According to ML-r2SCAN, Hf6Ru5Rh (Immm, no. 71) has a reflectance (λ = 650 nm) of 51 %.
At the ML-r2SCAN level, Hf2AlB6 (P6/mmm, no. 191) shows a reflectance (λ = 650 nm) of 49 %.
At the ML-r2SCAN level, La3Zn2 (P42/mnm, no. 136) shows a reflectance (λ = 650 nm) of 64 %.
At the ML-r2SCAN level, La3Hf49C2SeN24 (C2, no. 5) shows a reflectance (λ = 650 nm) of 49 %.